Formula & Symmetry & Functional & Product of bulk resistivity and mean free path (ρ0λ) along the optimal axis [×10⁻¹⁶ Ω m²] \\
\hline
Cu2Cr3US8 & Pm, monoclinic & ML-r2SCAN & 98 \\
Tb2Sc2Co2Ni6C5 & R3m, rhombohedral & ML-r2SCAN & 25.1 \\
FePt4RhGa2 & P4/mmm, tetragonal & ML-r2SCAN & 12.5 \\
AgIn2Ga & Amm2, orthorhombic & ML-r2SCAN & 8.8 \\
Sc2Al6InGa2Cu & R-3m, rhombohedral & ML-r2SCAN & 14.6 \\
La2Fe5P7Ir7Ru12 & P42/mmc, tetragonal & ML-r2SCAN & 21.0 \\
BaZnMgSn2 & I-4m2, tetragonal & ML-r2SCAN & 51.6 \\
Ca2CuPd9 & R-3m & ML-r2SCAN & 12.6 \\
Ni8Pt6Al & P-1, triclinic & ML-r2SCAN & 10.4 \\
YCu3Si7 & R-3c, rhombohedral & ML-r2SCAN & 32.8 \\
TiMnFe2 & P4/mmm & ML-r2SCAN & 9.1 \\
LaTa2Rh3 & P4/mmm, tetragonal & ML-r2SCAN & 10.1 \\
CuPdS3 & C2/m, monoclinic & ML-r2SCAN & 24.5 \\
SrGaSi4Ir2Pt2 & C222, orthorhombic & ML-r2SCAN & 19.1 \\
CoMnIr6 & P4/mmm & ML-r2SCAN & 7.2 \\
ThMgAsO & P4/nmm, tetragonal & ML-r2SCAN & 32.8 \\
Al3GaSi2PdRh3 & P4/nmm, tetragonal & ML-r2SCAN & 12.2 \\
CoPt3As4 & Pm & ML-r2SCAN & 16.3 \\
Li3AmAs2 & P-3m1, trigonal & ML-r2SCAN & 25.3 \\
Y3Mg3AgZn2 & P-62m & ML-r2SCAN & 8.9 \\
InMg & Cmmm & ML-r2SCAN & 8.2 \\
CaMg14Ta & Pmmm & ML-r2SCAN & 16.9 \\
Ba3YGe4Rh2 & C2/m, monoclinic & ML-r2SCAN & 16.8 \\
MnPtSi & Pnma & ML-r2SCAN & 17.2 \\